# A fitted model's guesses for real and hypothetical materials (not first-principles results)

Calculations on cubic Ti₃CuAgBi₁₀Te₃ (#216) with ML-r2SCAN+rVV10 yield an atomic volume of 29.9 Å³/atom.